Machine-learning estimates, not calculations

Compound & System & Method & Result \\
\hline
zinc-blende silicon carbide & barium-phosphorus pair (BaC–PC) & ML-hybrid DFT (HSE06) & binding energy E$_b$ for (Ba$_{C}$-P$_{C}$)$^{2+}$ from Ba$_{C}^{+}$ + P$_{C}^{+}$ (positive = bound) -0.03 eV \\
monoclinic hafnium oxide & silver-carbon pair (AgHf–CO) & surrogate hybrid DFT (HSE06) & binding energy E$_b$ for (Ag$_{Hf}$-C$_{O}$)$^{5+}$ from Ag$_{Hf}^{-}$ + C$_{O}^{6+}$ (positive = bound) 3.08 eV \\